Estimates for ideal, clean interfaces

## cubic YIr2(111)/β′-TaRu(110) stack
surrogate r2SCAN+rVV10 results
work of separation W_sep: 4.19 J m-2

## 1T'-MoTe2(001)/rock-salt InTe(100) stack
surrogate r2SCAN+rVV10 results
work of separation W_sep: 0.36 J m-2

## tetragonal CoSn2(100)/rhombohedral InSe(0001) stack
surrogate r2SCAN+rVV10 results
remark: this method failed a lab check: work of separation
work of separation W_sep: 0.3 J m-2

## Pnma HfSi(110) on P-4m2 Si3Ge(112) [diamond structure (110)]
surrogate r2SCAN+rVV10 results
remark: this method failed a lab check: work of separation
work of separation W_sep: 2.58 J m-2

## orthorhombic Ta3N5(001)/trigonal SnSe2(0001) stack
surrogate r2SCAN+rVV10 results
work of separation W_sep: 0.56 J m-2

## cubic K2Se(110)/cubic FeSi(110) stack
surrogate r2SCAN+rVV10 results
work of separation W_sep: 0.87 J m-2

## monoclinic Al2O3(100)/cubic TiPtGe(110) stack
surrogate r2SCAN+rVV10 results
work of separation W_sep: 0.94 J m-2

## P-3m1 Co2AlSi2(0001) on Fm-3m K2Te(111)
surrogate r2SCAN+rVV10 results
remark: this method failed a lab check: work of separation
work of separation W_sep: 0.46 J m-2

## Sr(111) on a Ti-terminated Ti2SC(0001) substrate
surrogate r2SCAN+rVV10 results
remark: this method has passed no lab check, and failed one on pairs that react
work of separation W_sep: 1.68 J m-2

## Pb(111) on a Ti-terminated TiB2(0001) substrate
surrogate r2SCAN+rVV10 results
remark: this method has passed no lab check, and failed one on pairs that react
work of separation W_sep: 2.92 J m-2

## CuAu(101) on a Mo-terminated Mo3Si(110) substrate
surrogate r2SCAN+rVV10 results
remark: this method has passed no lab check, and failed one on pairs that react
work of separation W_sep: 3.42 J m-2

## tetragonal Ta4N5(100)/hexagonal NbB2(10-11) stack
surrogate r2SCAN+rVV10 results
work of separation W_sep: 2.2 J m-2

## fcc Pd(110)/rutile RuO2(100) stack
surrogate r2SCAN+rVV10 results
work of separation W_sep: 1.99 J m-2

## fcc Ag(100)/SiC(100) (F-43m) stack
surrogate r2SCAN+rVV10 results
remark: this method failed a lab check: work of separation
work of separation W_sep: 2.83 J m-2

## cubic CoSi(100)/cubic InP(100) stack
surrogate r2SCAN+rVV10 results
remark: this method failed a lab check: work of separation
work of separation W_sep: 2.35 J m-2

## tetragonal WSi2(110)/hexagonal Tm(0001) stack
surrogate r2SCAN+rVV10 results
work of separation W_sep: 3.75 J m-2

## cubic ScPd3(100)/cubic Pd3Sn(111) stack
surrogate r2SCAN+rVV10 results
work of separation W_sep: 3.26 J m-2

## Fd-3m C(111) on F-43m BAs(100)
surrogate r2SCAN+rVV10 results
work of separation W_sep: 4.02 J m-2

## P4/mmm FePt(101) on Im-3m Nb(110)
surrogate r2SCAN+rVV10 results
work of separation W_sep: 4.61 J m-2

## P4/mcc NbTe4(100) on I4/m Ta4N5(001)
surrogate r2SCAN+rVV10 results
work of separation W_sep: 1.14 J m-2

## tetragonal BaNb4O6(001)/orthorhombic OsP2(101) stack
surrogate r2SCAN+rVV10 results
remark: this method failed a lab check: work of separation
work of separation W_sep: 1.63 J m-2

## Pd(111) on MgF2(110) (rutile structure)
surrogate r2SCAN+rVV10 results
remark: this method failed a lab check: a work of adhesion's change between two substrates
work of separation W_sep: 0.64 J m-2

## hexagonal HfB2(0001)/C15 ZrW2(110) stack
surrogate r2SCAN+rVV10 results
work of separation W_sep: 5.97 J m-2

## zinc-blende ZnTe(100)/cubic GaN(110) stack
surrogate r2SCAN+rVV10 results
work of separation W_sep: 1 J m-2

## orthorhombic ZrGe2(010)/chalcopyrite AgInTe2(110) stack
surrogate r2SCAN+rVV10 results
remark: this method failed a lab check: work of separation
work of separation W_sep: 1.31 J m-2

## rhombohedral CdCl2(0001)/rhombohedral Bi2Te3(0001) stack
surrogate r2SCAN+rVV10 results
work of separation W_sep: 0.19 J m-2

## tetragonal CuAu(001)/orthorhombic BiInO3(100) stack
surrogate r2SCAN+rVV10 results
remark: this method failed a lab check: work of separation
work of separation W_sep: 1.73 J m-2

## MoSi2-type TaNi2(001)/rhombohedral NaRhO2(10-14) stack
surrogate r2SCAN+rVV10 results
remark: this method failed a lab check: work of separation
work of separation W_sep: 3.35 J m-2

## orthorhombic Co2Si(100)/cubic C(110) stack
surrogate r2SCAN+rVV10 results
remark: this method failed a lab check: work of separation
work of separation W_sep: 4.79 J m-2

## Y(0001) on a β-silicon nitride-structured Si3N4(0001) substrate
surrogate r2SCAN+rVV10 results
remark: this method failed its lab check
work of separation W_sep: 3.11 J m-2

## orthorhombic CoGe2(201)/rhombohedral KLaTe2(11-20) stack
surrogate r2SCAN+rVV10 results
remark: this method failed a lab check: work of separation
work of separation W_sep: 0.83 J m-2

## Pm-3m TiRe(100) on Pnma PdSi(101)
surrogate r2SCAN+rVV10 results
work of separation W_sep: 4.56 J m-2